Estimates only: a machine-learned model predicted what each named method would give, and no value below is a calculation or measurement. Some random noise has been added.

In this work, the Eb (positive if bound) for neutral pair from neutral constituents for a vacancy of Ga next to B on Ga's site in zinc-blende GaSb (F-43m) at the ML-predicted HSE06 hybrid DFT level is about 0.55 eV.
At the ML-predicted HSE06 hybrid DFT level, the Eb (neutral pair from neutral constituents, positive means attraction) for As on Sn's site next to interstitial F in rutile SnO2 (P42/mnm) is 2.7 eV.
The predicted segregation energy (final minus initial energy as the dopant leaves the semiconductor interior for the best interface site) for an extra H atom between lattice sites placed at the Si0.7Ge0.3O2-on-Si(001) interface (remark: an idealized interface; a learned potential made the glass), using ML-predicted r2SCAN meta-GGA, is -1.8 eV.
Note that the ML-predicted r2SCAN meta-GGA work of adhesion (energy per area to part the interface into relaxed surfaces, leaving the impurity where the energy is lower) for VB(101) covered first with a sheet density of 7.4e14 Ti atoms per cm² and then with Pd(001) (remark: not checked against measurements) is about 3.3 J/m2.
For an interface between PtGe and Si(111) containing one Mg atom in place of a host Si atom (remark: an idealized interface), the ML-predicted r2SCAN meta-GGA segregation energy per dopant atom is -2.42 eV.
For one S atom in an interstitial position at the interface of Si(001) with an overlayer of Sn0.6Zn0.4O1.6 (remark: an idealized interface; a learned potential made the glass), the segregation energy (best interface site versus semiconductor bulk, negative values favour pile-up) at the ML-predicted r2SCAN meta-GGA level of theory is -2.47 eV.
The ML-predicted r2SCAN+rVV10 prediction for the relaxed adhesion energy (work per area to split the interface, minimized over which surface keeps the impurity) of the Rh(001)/MgGa2O4(001) interface with a sheet density of 1.3e15 S atoms per cm² (remark: this method failed a lab check: a work of adhesion's change between two substrates) is about 0.4 J/m2.
The short answer is that the ML-predicted HSE06 hybrid DFT binding energy (positive if they attract) (between neutral defects) for the Ru interstitial complexed with the Fe interstitial (Ru(i)–Fe(i)) in Ge is 1.22 eV.
For an interface holding 6.9 atoms of C per square nanometre between Bi(0001) and LaScO3(010) (remark: not checked against measurements), we find the ML-predicted r2SCAN meta-GGA relaxed work of separation to be 0.20 J/m2.
